To the reader: each result here is what a machine-learned model estimates the named functional would give, not a calculation or measurement. Some random noise has been added.

The estimated HSE06 result for the binding energy (drop in energy from two distant neutral defects to one neutral pair) of substitutional vanadium on the Al site with the Sb-on-Al substitution as its nearest neighbour in AlAs (F-43m) is about 1.26 eV.
Applied to a defect pair in zinc-blende CdTe with a vacant Cd site next to Sb substituting for Cd (remark: all defects neutral), estimated HSE06 gives the binding energy as 1.39 eV.
Using estimated HSE06, we find that the pair binding energy (neutral charge states, negative if unbound) for Li occupying one In site and the Pd interstitial on neighbouring sites in InP is about 1.7 eV.
The pair binding energy (energy of the isolated neutral defects minus that of the neutral pair) for the nearest-neighbour configuration of the As-on-N substitution and Mg on the Al sublattice in wurtzite AlN, according to estimated HSE06, is about 0.9 eV.
The predicted binding energy for the S_O substitutional defect directly beside an interstitial Ti atom in TiO2 (P42/mnm) (remark: all defects neutral), using estimated HSE06, is about 0.3 eV.
For a complex of substitutional Mo on the In site and a vacancy left by a missing In atom at nearest-neighbour separation in zinc-blende InP (remark: all defects neutral), the pairwise binding energy expected from estimated HSE06 is 0.5 eV.
Q: What is the estimated HSE06 pair binding energy for an interstitial Hf atom paired with C at an interstitial site at nearest-neighbour distance in quartz-type GeO2 (remark: all defects neutral)? A: about 1.8 eV.
Applied to Al at a site normally held by Hf and an interstitial Zn atom side by side in HfSiO4 (I41/amd) (remark: all defects neutral), estimated HSE06 gives the pair binding energy as 6.9 eV.
In estimated HSE06, the pair binding strength (energy by which the neutral pair lies below its separate neutral constituents) associated with the 1NN complex of the Se_Te substitutional defect with a single Hf atom replacing Cd in CdTe (F-43m) is 0.6 eV.
Here the complex binding energy (sum of the two neutral formation energies minus that of the neutral pair) for θ-Al2O3 containing an extra Nb atom between lattice sites and the Te-on-O substitution as nearest neighbours is given by estimated HSE06 as about 0.63 eV.
[estimated HSE06] The neutral-pair binding energy (positive when the pair is more stable than its separate neutral parts) for the nearest-neighbour pair of Sc at an interstitial site and substitutional Nb on the Mo site in MoS2 (P63/mmc) is about 1.06 eV.
Going by estimated HSE06, the pair stabilization energy (energy saved by combining two neutral defects into a neutral complex) for Cl on the O sublattice immediately neighbouring an interstitial Ta atom in quartz-type GeO2 should be -1.12 eV.
